Every entry in this file is a machine-learned estimate of what the listed functional would return, not a calculated or measured result. Some random noise has been added.

The dopant segregation energy that ML-predicted r2SCAN assigns to the Cl_i defect located at the Si(001)/Os boundary (remark: an idealized interface) is -3.40 eV.
According to ML-predicted HSE06, the neutral-interstitial binding energy for the defect in germanium made by adding the Cu_i defect to the Se2V complex equals 2.70 eV.
[ML-predicted r2SCAN+rVV10] The relaxed separation energy per unit area for an overlayer of Hf(0001) on CoSi(001) (FeSi structure) with B at an areal density of 10.4 nm^-2 at the buried interface (remark: this method has passed no lab check, and failed one on pairs that react) is about 3.83 J/m².
Applied to the W interstitial directly beside the O vacancy in HfZrO4 (Pc) (remark: all defects neutral), ML-predicted HSE06 gives the pairwise binding energy as 1.2 eV.
If ML-predicted HSE06 is used for the first-neighbour pair formed by one Ge atom in place of a host Hf atom and Cu occupying one Zr site in HfZrO4, the resulting neutral complex binding energy is -0.03 eV.
The ML-predicted r2SCAN functional places the best-site segregation energy (interface minus semiconductor interior) for the amorphous Ga0.9Al0.1O1.5/Si(001) interface with the Cr_i defect (remark: an idealized interface; a learned potential made the glass) at 0.01 eV.
We report the ML-predicted HSE06 neutral-pair binding energy (positive when the pair is more stable than its separate neutral parts) for the 1NN complex of substitutional B on the Si site with the Sc_i defect in Si (Fd-3m) as 1.61 eV.
With exchange and correlation described by ML-predicted r2SCAN, the segregation energy for a single Pd interstitial at the Hf2Ga3 (relaxed from COD 1522706)/Si(110) interface (remark: an idealized interface) is -2.6 eV.
If you need the bulk-to-interface transfer energy (dopant energy at the best interface site minus that in the semiconductor) for the Li_i defect in the interfacial region of CaGe (CrB type)/Si(110) (remark: an idealized interface), ML-predicted r2SCAN gives -0.7 eV.
Turning to the vanadium-on-Si substitution adjacent to one Nb atom in place of a host Ge atom in SiGe, ordered as zinc blende (the real alloy is random), the ML-predicted HSE06 pair dissociation energy (energy needed to split the neutral pair into isolated neutral defects) amounts to 1.13 eV.
